Machine-learning estimates, not calculations

crystal & method & remark & work of separation [J/m²] \\
\hline
CaZn$_{2}$As$_{2}$(10$\bar{1}$1) with a Ta$_{2}$Si(101) overlayer & ML-estimated r2SCAN+rVV10 & this method failed a lab check: work of separation & 1.97 \\
Co$_{2}$FeAl(110) with a Ni$_{3}$N(0001) overlayer & ML-estimated r2SCAN+rVV10 & - & 4.37 \\
FeSi(110) with an Y$_{5}$Si$_{3}$(10$\bar{1}$0) overlayer & ML-estimated r2SCAN+rVV10 & this method failed a lab check: work of separation & 3.28 \\
YPt$_{2}$(100) with a Ni$_{3}$C(11$\bar{2}$3) overlayer & ML-estimated r2SCAN+rVV10 & - & 3.19 \\
Cmcm ZrSi2(021) on R-3 BaSnF6(11-20) & ML-estimated r2SCAN+rVV10 & this method failed a lab check: work of separation & 0.58 \\
Cu$_{2}$ZnGeSe$_{4}$(001) with a Ni$_{3}$N(0001) overlayer & ML-estimated r2SCAN+rVV10 & this method failed a lab check: work of separation & 1.89 \\
Ti$_{3}$AlN(110) with an Ag$_{2}$F(10$\bar{1}$0) overlayer & ML-estimated r2SCAN+rVV10 & - & 3.96 \\
Cd(0001) coating on PtSi(111) & ML-estimated r2SCAN+rVV10 & this method has passed no lab check, and failed one on pairs that react & 1.66 \\
InAs(110) with a TiAl(001) overlayer & ML-estimated r2SCAN+rVV10 & this method failed a lab check: work of separation & 2.79 \\
Ti$_{5}$Al$_{2}$C$_{3}$(0001) with a LaGa$_{2}$(10$\bar{1}$1) overlayer & ML-estimated r2SCAN+rVV10 & - & 2.89 \\
Cu$_{2}$ZnSiS$_{4}$(110) with a Zr(10$\bar{1}$0) overlayer & ML-estimated r2SCAN+rVV10 & this method failed a lab check: work of separation & 2.25 \\
NaHF$_{2}$(01$\bar{1}$2) with a Nb$_{2}$GaC(0001) overlayer & ML-estimated r2SCAN+rVV10 & this method failed a lab check: work of separation & 0.64 \\
CuGaTe$_{2}$(110) with an Ag$_{3}$PO$_{4}$(110) overlayer & ML-estimated r2SCAN+rVV10 & - & 0.84 \\
MgV$_{2}$O$_{6}$(001) with a BeO(11$\bar{2}$0) overlayer & ML-estimated r2SCAN+rVV10 & - & 1.21 \\
NiGe(001) with a Nb$_{2}$C(201) overlayer & ML-estimated r2SCAN+rVV10 & - & 3.41 \\
RuAl(110) coating on SrSnO$_{3}$(001) & ML-estimated r2SCAN+rVV10 & this method failed a lab check: a work of adhesion's change between two substrates & 2.36 \\
KCl(100) with a Sr$_{2}$Nb$_{5}$O$_{9}$(001) overlayer & ML-estimated r2SCAN+rVV10 & this method failed a lab check: work of separation & 0.48 \\
Im-3m Ta(110) on R-3m Bi2Te2S(0001) & ML-estimated r2SCAN+rVV10 & this method failed a lab check: work of separation & 2.22 \\
Tl(0001) on HfN(110) (rock salt structure) & ML-estimated r2SCAN+rVV10 & this method has passed no lab check, and failed one on pairs that react & 1.95 \\
NaBr(110) with an AgAlSe$_{2}$(101) overlayer & ML-estimated r2SCAN+rVV10 & - & 0.37 \\
BaTiF$_{6}$(10$\bar{1}$0) with a Pd$_{7}$Se$_{4}$(100) overlayer & ML-estimated r2SCAN+rVV10 & this method failed a lab check: work of separation & 0.33 \\
Pnnm RuAs2(010) on P63mc AlN(11-20) & ML-estimated r2SCAN+rVV10 & - & 1.53 \\
Hf(0001) coating on layered boron nitride-type BN(0001) & ML-estimated r2SCAN+rVV10 & this method failed its lab check & 0.43 \\
AgCuS(010) with a CdCN$_{2}$(01$\bar{1}$2) overlayer & ML-estimated r2SCAN+rVV10 & - & 0.41 \\
AlTaO$_{4}$(010) with a PbSe(110) overlayer & ML-estimated r2SCAN+rVV10 & - & 0.59 \\
Ti$_{3}$Al(10$\bar{1}$0) with a Hf(0001) overlayer & ML-estimated r2SCAN+rVV10 & - & 4.12 \\
V$_{2}$GaC(10$\bar{1}$0) with a TbHg(100) overlayer & ML-estimated r2SCAN+rVV10 & - & 2.56 \\
InGaAs$_{2}$(100) [zincblende (110)] with a Ru$_{2}$Si(010) overlayer & ML-estimated r2SCAN+rVV10 & this method failed a lab check: work of separation & 2.29 \\
P4/mcc TaTe4(100) on C2/m Ga2O3(100) & ML-estimated r2SCAN+rVV10 & this method failed a lab check: work of separation & 0.32 \\
TiO$_{2}$(112) [I4$_{1}$/amd] with a SnO(001) overlayer & ML-estimated r2SCAN+rVV10 & - & 0.45 \\
InN(0001)A with a Be(10$\bar{1}$0) overlayer & ML-estimated r2SCAN+rVV10 & this method failed a lab check: work of separation & 3.12 \\
PtS(101) with a Mo$_{3}$Si(110) overlayer & ML-estimated r2SCAN+rVV10 & this method failed a lab check: work of separation & 3.03 \\